Estimated by a model fitted to DFT

## bulk 2H-WSe2, Zr_W-V_Se complex
ML-estimated HSE06 results
reaction energy gain for Zr_W(-2) + v_Se(0) → Zr_W–v_Se(-2): 0.33 eV

## argutite (GeO2), complex of a W_Ge substitution and a vacancy on the oxygen site
ML-predicted HSE06 results
fixed-charge binding energy (q = +2): 1.07 eV

## α-quartz SiO2, P on Si's site next to Te on O's site
surrogate HSE06 results
binding energy (positive if they attract) (P_Si(+1) + Te_O(+1) → P_Si–Te_O(+2)): -0.7 eV

## hafnon, HfSiO4, aluminum in place of one silicon atom paired with strontium replacing a silicon atom
surrogate HSE06 results
binding energy of the neutral pair: 1.04 eV

## wurtzite AlN (space group P63mc), Ca on Al's site next to interstitial Fe
estimated HSE06 results
binding energy (Fermi level at mid-gap): 0.91 eV

## baddeleyite-type HfO2, interstitial Mn next to interstitial O
surrogate HSE06 results
binding energy (positive if they attract) (between neutral defects): 2.79 eV

## 4H-SiC, C_Si-Cr_C complex
surrogate HSE06 results
complex binding energy, C_Si(0) + Cr_C(0) → C_Si–Cr_C(0): 2.08 eV

## bixbyite In2O3, Nb_In-W_In pair
ML-estimated HSE06 results
binding energy (positive if they attract) (Nb_In(+2) + W_In(+3) + 2 e⁻ → Nb_In–W_In(+3)): -0.79 eV

## β-Ga2O3, B on Ga's site next to S on O's site
ML-HSE06 results
binding energy (positive if they attract) (between neutral defects): 0.69 eV

## wurtzite ZnO, Cu_Zn-Ni_Zn pair
ML-estimated HSE06 results
binding energy (positive if they attract) (Cu_Zn(0) + Ni_Zn(+1) → Cu_Zn–Ni_Zn(+1)): 0.2 eV

## A-La2O3, nearest-neighbor pair of the O vacancy and substitutional C on the O sublattice
ML-predicted HSE06 results
binding energy evaluated at mid-gap: -0.48 eV

## diamond (C), Cl_C-Na_i pair
ML-predicted HSE06 results
neutral binding energy: 3.64 eV

## c-Si, extra, interstitial Ni atom beside a missing Si atom
surrogate HSE06 results
binding energy of the neutral pair: 1.33 eV

## zinc-blende BAs, K_i defect adjacent to the Ta-on-B substitution
ML-predicted HSE06 results
reaction energy gain for Ta_B(0) + K_i(+1) → Ta_B–K_i(+1): 0.48 eV

## wurtzite GaN (space group P63mc), Mg-on-Ga substitution adjacent to the Lu_Ga substitutional defect
ML-HSE06 results
binding energy of the pair in charge state -1: 0.01 eV

## α-Ge, N on Ge's site next to Zn on Ge's site
ML-estimated HSE06 results
energy lowering upon pairing, N_Ge(+1) + Zn_Ge(-2) → N_Ge–Zn_Ge(-1): 1.41 eV

## CuAu-type InGaAs2, Si_In-Sr_Ga complex, an ordered alloy
ML-HSE06 results
association energy for Si_In(+1) + Sr_Ga(-1) → Si_In–Sr_Ga(0): 0.55 eV

## monoclinic ZrO2, interstitial K with substitutional F on the O site as its nearest neighbour
estimated HSE06 results
binding energy (positive if they attract) (F_O(0) + K_i(0) → F_O–K_i(0)): 0.43 eV

## theta-Al2O3, Ag on Al's site next to Sn on Al's site
ML-HSE06 results
fixed-charge binding energy for Ag_Al(-2) + Sn_Al(+1) → Ag_Al–Sn_Al(-1): 1.11 eV

## rhombohedral LaAlO3 (space group R-3c), nearest-neighbour configuration of Hf on the La sublattice and interstitial Mn
estimated HSE06 results
fixed-charge binding energy (q = +4): 0.25 eV

## zinc-blende CdTe (space group F-43m), H_i interstitial beside niobium replacing a cadmium atom
ML-estimated HSE06 results
binding energy (attraction positive) for Nb_Cd(+1) + H_i(-1) → Nb_Cd–H_i(0): 0.71 eV

## rutile SnO2, Hf-on-Sn substitution paired with one Cl atom in place of a host O atom at nearest-neighbour distance
ML-estimated HSE06 results
binding energy (positive if they attract) (Cl_O(+2) + Hf_Sn(+1) → Cl_O–Hf_Sn(+3)): 0.11 eV

## zinc-blende GaAs (space group F-43m), O on the As site paired with Ta in place of one Ga atom
surrogate HSE06 results
binding energy, neutral complex from neutral partners: 1.19 eV

## MgO (space group Fm-3m), first-neighbour pair formed by substitutional N on the O site and the Cl_i defect
ML-estimated HSE06 results
neutral binding energy: 2.42 eV

## crystalline InGaZnO4, with Ga and Zn ordered in rows, nearest-neighbor pair of a W_In substitution and Ti in place of one In atom
surrogate HSE06 results
binding energy (positive if they attract) (Fermi level at mid-gap): -0.61 eV

## ZB InP, complex of Cl in place of one P atom and Ga on the P site
ML-HSE06 results
binding energy (positive if they attract) (Cl_P(+2) + Ga_P(-1) → Cl_P–Ga_P(+1)): 0.74 eV

## SiGe, ordered as zinc blende (the real alloy is random), K_Si-Lu_Si complex
ML-HSE06 results
binding energy of the complex formed via K_Si(+1) + Lu_Si(-1) → K_Si–Lu_Si(0): 0.58 eV

## tetragonal SrTiO3, Cl at a site normally held by O next to a single Cu interstitial
ML-HSE06 results
complex binding energy, Cl_O(+1) + Cu_i(+1) → Cl_O–Cu_i(+2): -0.02 eV

## 2H-MoS2 (space group P63/mmc), O at a site normally held by S paired with the Sn-on-Mo substitution at nearest-neighbour distance
ML-predicted HSE06 results
binding energy for E_F pinned at the valence band's top: 0.25 eV

## zinc-blende AlAs, nearest-neighbour pair of the Re_Al substitutional defect and Zn on the Al sublattice
ML-predicted HSE06 results
stabilization energy of the pair in Re_Al(+1) + Zn_Al(-1) → Re_Al–Zn_Al(0): 0.4 eV

## zinc-blende ZnTe, complex of Ti substituting for Zn and a V_Te vacancy
surrogate HSE06 results
binding energy (positive if they attract) (Fermi level at the valence band's top): -0.86 eV